ML estimates for real and hypothetical materials (not calculations).

Within ML-DFT (r2SCAN), O and W on each other's sites in Y36W5TeO72 (space group P-1) (charge: 0) is found to have a defect formation energy E_form of a closely spaced antisite pair of 9.37 eV. Si and V on each other's sites in VSi2 (space group P6422) (charge: 0) was studied in ML-DFT (r2SCAN), where its defect formation energy E_form of a closely spaced antisite pair equals 4.34 eV.